Approximate values from a learned model for materials that may not exist.

Within ML-DFT (r2SCAN), intermetallic Zr₂₀Nb₃FeRh₁₆ [No. 123] is found to have an elastic constant (C33) of 221 GPa.
Within ML-DFT (r2SCAN), Li₂Sc₃MgB₃ (lithium scandium magnesium boride) [No. 156] is found to have an elastic constant (C33) of 91 GPa.
Within ML-DFT (r2SCAN), O2 Ta6 Te3 [No. 12] is found to have an elastic constant (C33) of 162 GPa.
Within ML-DFT (r2SCAN), C2 La4 N3 Ti5 Zr1 [No. 74] is found to have an elastic constant (C33) of 175 GPa.
Within ML-DFT (r2SCAN), intermetallic IrLi₅ [No. 65] is found to have an elastic constant (C33) of 65 GPa.
Al1 F6 In1 Sb1 [No. 143] was studied in ML-r2SCAN+U+rVV10 and HSE06, where its elastic constant (C33) equals 14 GPa.
Ca₂PdZrO₆ (calcium palladium zirconium oxide) [No. 14] was studied in ML-DFT (r2SCAN), where its elastic constant (C33) equals 307 GPa.
Nb₂CrN₂ (niobium chromium nitride) [No. 12] was studied in ML-DFT (r2SCAN), where its elastic constant (C33) equals 431 GPa.